Surrogate-model predictions

Compound & Symmetry & Case & Theory & Remark & Result \\
\hline
fluorite-type cobalt disilicide & Fm$\bar{3}$m & vacancy-assisted diffusion of substitutional Nb on Si sites & estimated r²SCAN & - & migration barrier 2.14 eV \\
3C-silicon carbide & F$\bar{4}$3m & vacancy-assisted diffusion of substitutional Bi on Si sites, 2+ charge state & surrogate r²SCAN & - & migration barrier 6.98 eV \\
monoclinic gallium oxide & - & Fe substitutional on Ga adjacent to a Sc substitutional on Ga & estimated HSE & shallow levels aren't counted & acceptor level (-/0) above E$_v$ 3.74 eV \\
CuAu-I ordered In$_{0.5}$Ga$_{0.5}$As & - & Ni substitutional on In adjacent to a Zn substitutional on Ga, long-range-ordered alloy & ML-predicted HSE & shallow levels aren't counted & double acceptor level (2-/-) above E$_v$ 0.42 eV \\
wurtzite aluminum nitride & P6$_3$mc & Mn$_\text{i}$ diffusion, 1+ charge state & ML-r²SCAN & - & migration barrier 2.65 eV \\
MgO & Fm-3m & Fe on Mg's site next to interstitial Na & estimated HSE & - & pairing energy for neutral defects (energy released on pairing) 1.27 eV \\
InGaZnO$_4$ (IGZO) & P2/m & In on the Zn site adjacent to the O vacancy, long-range-ordered alloy & ML-predicted HSE & - & pairing energy for n-type limit, E$_F$ = E$_c$ (energy released on pairing) 0.24 eV \\
zincblende gallium phosphide & F$\bar{4}$3m & vacancy-assisted diffusion of substitutional Re on Ga sites, 1+ charge state & surrogate r²SCAN & - & migration barrier 2.5 eV \\
sapphire (alumina) & - & Ge substitutional on Al adjacent to a Li substitutional on Al & surrogate HSE & shallow levels aren't counted & acceptor level (-/0) above E$_v$ 1.07 eV \\
low quartz (silica) & - & Ca substitutional on Si adjacent to a Sn substitutional on Si & ML-estimated HSE & - & pairing energy for Ca$_\text{Si}^{+}$ + Sn$_\text{Si}^{0}$ → (Ca$_\text{Si}$–Sn$_\text{Si}$)$^{+}$ (energy released on pairing) 0.55 eV \\
2H-tungsten diselenide & - & interstitial C atom adjacent to an interstitial H atom & surrogate HSE & shallow levels aren't counted & acceptor level (-/0) above E$_v$ 1 eV \\
zincblende Si$_{0.5}$Ge$_{0.5}$ & - & N substitutional on Ge adjacent to an interstitial Na atom, long-range-ordered alloy & ML-estimated HSE & - & pairing energy for N$_\text{Ge}^{-}$ + Na$_\text{i}^{+}$ → (N$_\text{Ge}$–Na$_\text{i}$)$^{0}$ (energy released on pairing) 0.98 eV \\
rutile tin dioxide & P4$_2$/mnm & Hf$_\text{i}$ diffusion, 2+ charge state & ML-HSE & - & migration barrier 1.82 eV \\
rhombohedral lanthanum aluminate & R$\bar{3}$c & interstitial C atom adjacent to an interstitial Ni atom & estimated HSE & - & pairing energy for E$_F$ = E$_v$ + E$_g$/2 (energy released on pairing) 0.5 eV \\
HfZrO4 & Pc & Li on Zr's site next to interstitial Cr, an ordered alloy & ML-HSE & shallow levels aren't counted & transition level (4-/3-) below E$_c$ 0.1 eV \\
Si2N2O & Cmc21 & As migration by the interstitial mechanism, orthorhombic, charge +3 & ML-HSE & - & migration barrier 1.01 eV \\